Surrogate-model predictions

We ran ML-estimated r2SCAN+rVV10 on I4/mmm VNi3(101) on P-62m Pd2Si(10-10) and found that its work of separation is 4.46 J/m².
When P-3m1 Mg3Sb2(10-11) on R-3m RbLaS2(10-14) is calculated with ML-estimated r2SCAN+rVV10, the work of separation is 0.69 J/m².
When Fm$\bar{3}$m NiO (100) with a Pm$\bar{3}$m KMgH$_3$ (100) overlayer is calculated with ML-estimated r2SCAN+rVV10, the work of separation is 0.54 J/m².
We ran ML-estimated r2SCAN+rVV10 on P63mc CdSe(11-20) on Fm-3m Cs2ZrCl6(100) and found that its work of separation is 0.21 J/m².
We ran ML-estimated r2SCAN+rVV10 on P6/mmm YGa$_2$ (10$\bar{1}$1) with a Cmcm VB (010) overlayer and found that its work of separation is 3.18 J/m².
When Pnnm PtGe$_2$ (110) with a P6$_2$22 NbGe$_2$ (10$\bar{1}$0) overlayer is calculated with ML-estimated r2SCAN+rVV10, the work of separation is 2.28 J/m².
When I4/mcm Co$_2$B (101) with a Pm$\bar{3}$m LaPb$_3$ (100) overlayer is calculated with ML-estimated r2SCAN+rVV10, the work of separation is 2.59 J/m².
When Sn-ended CaSnO$_3$ (010) covered by Au (111) is calculated with ML-estimated r2SCAN+rVV10 (remark: this method failed a lab check: a work of adhesion's change between two substrates), the work of separation is 1.12 J/m².
When Ama2 Sr$_2$GeSe$_4$ (010) with a F$\bar{4}$3m ZnTe (110) overlayer is calculated with ML-estimated r2SCAN+rVV10, the work of separation is 0.65 J/m².
When Pm$\bar{3}$m MgAg (100) with a Pbcn V$_2$C (010) overlayer is calculated with ML-estimated r2SCAN+rVV10, the work of separation is 2.52 J/m².
When F$\bar{4}$3m LiAlSi (110) with a Pm$\bar{3}$m ScAl$_3$ (110) overlayer is calculated with ML-estimated r2SCAN+rVV10 (remark: this method failed a lab check: work of separation), the work of separation is 1.98 J/m².
When Pnma Sr$_2$Sn (100) with a Fm$\bar{3}$m LaSb (100) overlayer is calculated with ML-estimated r2SCAN+rVV10 (remark: this method failed a lab check: work of separation), the work of separation is 0.7 J/m².
When Cmcm InPO$_4$ (010) with a P6$_3$/mmc Os (0001) overlayer is calculated with ML-estimated r2SCAN+rVV10 (remark: this method failed a lab check: work of separation), the work of separation is 1.24 J/m².
We ran ML-estimated r2SCAN+rVV10 on P4/nmm ZrSiS(001) on Cmcm YSi(010) and found that its work of separation is 1.48 J/m².
We ran ML-estimated r2SCAN+rVV10 on P-6m2 MoP(0001) on I4/mcm Ta5Ge3(101) and found that its work of separation is 4.68 J/m².
When P6$_3$/m Nb$_3$Se$_4$ (10$\bar{1}$0) with an Im$\bar{3}$m Nb (100) overlayer is calculated with ML-estimated r2SCAN+rVV10, the work of separation is 2.36 J/m².